Estimated by a model fitted to DFT

## Ti (0001) (P6₃/mmc) on a LiZn (100) (Fd3̄m) substrate
ML-estimated r2SCAN+rVV10 results
separation work: 2.48 J/m²

## CoGe₂ (201) (Cmce) on a MoN (101̄1) (P6₃mc) substrate
ML-estimated r2SCAN+rVV10 results
separation work: 2.94 J/m²

## BaZnO₂ (101̄0) (P3₁21) on a BaAl₂Te₄ (100) (P4/nbm) substrate
ML-estimated r2SCAN+rVV10 results
separation work: 0.68 J/m²

## Ti(0001) on Y2SiO5(−111) (X2 oxyorthosilicate structure)
ML-estimated r2SCAN+rVV10 results
remark: this method failed a lab check: a work of adhesion's change between two substrates
ideal work of separation (W_sep): 1.98 J/m²

## CaZrO₃ (100) (Pnma) on a RuS₂ (100) (Pa3̄) substrate
ML-estimated r2SCAN+rVV10 results
separation work: 0.79 J/m²

## FePt (101) (P4/mmm) on an Y₄C₅ (100) (Pbam) substrate
ML-estimated r2SCAN+rVV10 results
separation work: 2.01 J/m²

## P6/mmm SrPd5(10-10) on I-42d CuInSe2(110)
ML-estimated r2SCAN+rVV10 results
remark: this method failed a lab check: work of separation
separation work: 1.88 J/m²

## Mg (0001) (P6₃/mmc) on a SrHfO₃ (001) (Pnma) substrate
ML-estimated r2SCAN+rVV10 results
remark: this method failed a lab check: work of separation
separation work: 0.97 J/m²

## V₃Sn (100) (Pm3̄n) on a NbPd₃ (101) (I4/mmm) substrate
ML-estimated r2SCAN+rVV10 results
separation work: 4.34 J/m²

## 4H SiC (112̄0) on a BiGaO₃ (001) (Pcca) substrate
ML-estimated r2SCAN+rVV10 results
separation work: 2.1 J/m²

## C2/m Nb2Se(100) on P63/mmc MnSb(10-10)
ML-estimated r2SCAN+rVV10 results
separation work: 1.42 J/m²

## CuAl₂ (211) (I4/mcm) on an AuSn (101̄0) (P6₃/mmc) substrate
ML-estimated r2SCAN+rVV10 results
separation work: 1.68 J/m²

## Cs₂PtCl₆ (111) (Fm3̄m) on a Sb₂TeSe₂ (0001) (R3m) substrate
ML-estimated r2SCAN+rVV10 results
separation work: 0.24 J/m²

## Nb₃Te₄ (101̄0) (P6₃/m) on a BeSiN₂ (100) (Pna2₁) substrate
ML-estimated r2SCAN+rVV10 results
remark: this method failed a lab check: work of separation
separation work: 1.33 J/m²

## F-43m InP(100) on R-3m LiRhO2(10-14)
ML-estimated r2SCAN+rVV10 results
separation work: 1.5 J/m²

## TaB₂ (101̄1) (P6/mmm) on a BaTe₃ (100) (P4̄2₁m) substrate
ML-estimated r2SCAN+rVV10 results
remark: this method failed a lab check: work of separation
separation work: 1.38 J/m²

## LuMg (110) (Pm3̄m) on a TiO₂ (101) (I4₁/amd) substrate
ML-estimated r2SCAN+rVV10 results
remark: this method failed a lab check: work of separation
separation work: 2.54 J/m²

## Fm-3m Ir(111) on P4/nmm SnO(001)
ML-estimated r2SCAN+rVV10 results
remark: this method failed a lab check: work of separation
separation work: 2.06 J/m²

## Fd-3m YNi2(110) on Pm-3m Sr3SnO(110)
ML-estimated r2SCAN+rVV10 results
separation work: 1.99 J/m²

## GdSb (100) (Fm3̄m) on a GaSe (0001) (P6₃/mmc) substrate
ML-estimated r2SCAN+rVV10 results
remark: this method failed a lab check: work of separation
separation work: 0.68 J/m²

## Ca₄P₂O (001) (I4/mmm) on a Te₂SO₇ (010) (Pmn2₁) substrate
ML-estimated r2SCAN+rVV10 results
separation work: 0.32 J/m²

## NiSi₂ (110) (Fm3̄m) on a BAs (110) (F4̄3m) substrate
ML-estimated r2SCAN+rVV10 results
remark: this method failed a lab check: work of separation
separation work: 1.88 J/m²

## B₁₃C₂ (011̄2) (R3̄m) on a Ca₃Ti₂O₇ (100) (Cmc2₁) substrate
ML-estimated r2SCAN+rVV10 results
remark: this method failed a lab check: work of separation
separation work: 1.89 J/m²

## Pmmn RuB2(001) on Fm-3m Al(100)
ML-estimated r2SCAN+rVV10 results
separation work: 3.93 J/m²

## I4/mcm TiSb2(101) on C2/c LaNbO4(010)
ML-estimated r2SCAN+rVV10 results
remark: this method failed a lab check: work of separation
separation work: 0.74 J/m²

## La₁₀Si₈O₃ (101̄0) (P6/mmm) on a GaF₃ (011̄2) (R3̄c) substrate
ML-estimated r2SCAN+rVV10 results
remark: this method failed a lab check: work of separation
separation work: 1.72 J/m²

## AlTi₄N₃ (0001) (P6₃/mmc) on a MnPS₃ (001) (C2/m) substrate
ML-estimated r2SCAN+rVV10 results
remark: this method failed a lab check: work of separation
separation work: 3.3 J/m²

## LaCu₂ (101̄1) (P6/mmm) on a LaH₂ (111) (Fm3̄m) substrate
ML-estimated r2SCAN+rVV10 results
separation work: 1.33 J/m²

## I4/mcm Mo5Ge3(110) on R-3m HgIn(01-12)
ML-estimated r2SCAN+rVV10 results
separation work: 2.22 J/m²

## NbB (001) (Cmcm) on a NbGe₂ (101̄0) (P6₂22) substrate
ML-estimated r2SCAN+rVV10 results
separation work: 3.42 J/m²

## Nb₂C (100) (Pnma) on a Zr₃GeO₈ (001) (I4̄2m) substrate
ML-estimated r2SCAN+rVV10 results
remark: this method failed a lab check: work of separation
separation work: 2.87 J/m²

## TaTe₂ (201̄) (C2/m) on a Rh (100) (Fm3̄m) substrate
ML-estimated r2SCAN+rVV10 results
separation work: 1.91 J/m²